The numbers that follow are not calculations or measurements: all are machine-learned estimates of what the specified method would give. Some random noise has been added.

For the complex binding energy (sum of the two neutral formation energies minus that of the neutral pair) of the P-on-Ce substitution and an interstitial Zr atom in adjacent positions in the CeO2 (Fm-3m) lattice, ML-estimated HSE06 yields 3.63 eV.
With ML-estimated HSE06, the defect-defect binding energy for Pd at a site normally held by W directly beside an extra Fe atom between lattice sites in WSe2 (P63/mmc) (remark: all defects neutral) is about 2.4 eV.
This section concerns the complex formed when interstitial S joins a cluster of one Sb substituted next to a vacancy in Ge (remark: all defects neutral), whose incremental interstitial binding energy in ML-estimated HSE06 is about 3.4 eV.
Modelling TiN(001) deposited over Mn at a dose of 3.6e14 cm^-2 on fluorite-type CaF2(110) (remark: this method failed a lab check: a work of adhesion's change between two substrates) with ML-estimated r2SCAN+rVV10, one finds that the interfacial work of separation is about 0.9 J/m2.
Note that the ML-estimated HSE06 pairing energy (isolated neutral defects minus neutral pair, positive if bound) for a single Sc vacancy immediately neighbouring Ba on the Sc sublattice in Sc2O3 is -0.1 eV.
In this work, the segregation energy (best interface site versus semiconductor bulk, negative values favour pile-up) for the Ag interstitial at the buried interface of Cd-covered Si(001) (remark: an idealized interface) at the ML-estimated r2SCAN level is -2.5 eV.
This section concerns the Cd (hcp)/Si(111) heterointerface hosting one Cu atom in an interstitial position (remark: an idealized interface), whose minimum segregation energy (interface minus semiconductor interior, at the most favourable site) in ML-estimated r2SCAN is about -1.2 eV.
The predicted binding energy (cost of moving the two defects far apart, all species neutral) for an extra F atom between lattice sites and interstitial vanadium in adjacent positions in the rutile SnO2 lattice, using ML-estimated HSE06, is 4.1 eV.
According to ML-estimated HSE06, the neutral complex binding energy for the N-on-Ge substitution as a nearest neighbour of the Zr-on-Ge substitution in SiGe, ordered as zinc blende (the real alloy is random) equals 1.9 eV.
Next is the 1NN complex of substitutional Te on the As site with the F-on-As substitution in AlAs (F-43m) (remark: all defects neutral), where ML-estimated HSE06 puts the pairwise binding energy at 0.8 eV.
The ML-estimated r2SCAN prediction for the relaxed adhesion energy (work per area to split the interface, minimized over which surface keeps the impurity) of the Ru(0001)/B-type pentoxide-type Nb2O5(111) interface after the addition of 7.9 Zr atoms per square nanometre (remark: not checked against measurements) is 3.1 J/m².
For the 1NN complex of the Sb_Ti substitutional defect with an interstitial Co atom in anatase TiO2, the pair binding energy (neutral charge states, negative if unbound) expected from ML-estimated HSE06 is about 0.3 eV.
If ML-estimated r2SCAN is used for a single Te atom replacing Si at the ScGe/Si(110) interface (remark: an idealized interface), the resulting energy of segregation (dopant at the optimal interface site minus dopant in the semiconductor) is -2.4 eV.
Note that the ML-estimated r2SCAN relaxed interfacial work of separation for the In(101)/TiSi-ended Ti5Si3(10-11) (Mn5Si3 structure) interface after the addition of an amount of O equivalent to 1.17 ML (remark: not checked against measurements) is 0.2 J/m2.
Applied to the nearest-neighbour configuration of the Fe-on-Si substitution and the Zr-on-Si substitution in orthorhombic Si2N2O, ML-estimated HSE06 gives the pair binding strength (energy by which the neutral pair lies below its separate neutral constituents) as 0.7 eV.
